Machine-learning estimates, not calculations

Crystal & Method & Interfacial work of separation [J/m^2] \\
\hline
film of Pt$_{2}$B(0001) on Al(111) & ML-estimated r2SCAN+rVV10 & 3.64 \\